Estimated by a model fitted to DFT

cubic Co₂MnGa (111)/monoclinic Nb₆C₅ (110) stack by ML-estimated r²SCAN+rVV10 => interfacial work of separation 4.6 J m-2